At the ML-r2SCAN and r2SCAN+rVV10 level, I6 In5 Tl1 [No. 12] shows a static permittivity of 33.4.
According to ML-r2SCAN+U, La2HfCoO6 [P21/c] has an energy of formation of -3.38 eV/atom.